Estimated by a model fitted to DFT

According to surrogate HSE06, a complex of one K atom in place of a host Hf atom and the Sn-on-Hf substitution at nearest-neighbour separation in monoclinic HfO2 (space group P21/c) has a binding energy when E_F lies at the host's own trapped hole's level of 0.42 eV.